Machine-learning estimates, not calculations

CuAu(101) [P4/mmm] deposited on Nb5Ge3(211) [I4/mcm] was studied in ML-predicted r2SCAN+rVV10, where its work of separation W_sep equals 2.99 J m⁻².

Within ML-predicted r2SCAN+rVV10, PtGe(101) [Pnma] deposited on Zr2Si(211) [I4/mcm] is found to have a work of separation W_sep of 3.24 J m⁻².

Ta2Te3(20-1) [C2/m] deposited on NaYS2(0001) [R-3m] was studied in ML-predicted r2SCAN+rVV10 (remark: this method failed a lab check: work of separation), where its work of separation W_sep equals 0.34 J m⁻².

Within ML-predicted r2SCAN+rVV10, CuSe2(010) [Pnnm] deposited on PtGe(011) [Pnma] is found to have a work of separation W_sep of 0.72 J m⁻².

LaPd3(110) [Pm-3m] deposited on CdSe(11-20) [P6_3mc] was studied in ML-predicted r2SCAN+rVV10 (remark: this method failed a lab check: work of separation), where its work of separation W_sep equals 1.48 J m⁻².

Im-3m V(100) on P21/m TaS3(10-1) was studied in ML-predicted r2SCAN+rVV10, where its work of separation W_sep equals 3.43 J m⁻².

Within ML-predicted r2SCAN+rVV10, TiTe2(0001) [P-3m1] deposited on SrGa2Te4(110) [Cccm] (remark: this method failed a lab check: work of separation) is found to have a work of separation W_sep of 0.24 J m⁻².

Within ML-predicted r2SCAN+rVV10, NbN(10-10) [P-6m2] deposited on Li2AgSb(100) [F-43m] (remark: this method failed a lab check: work of separation) is found to have a work of separation W_sep of 1.53 J m⁻².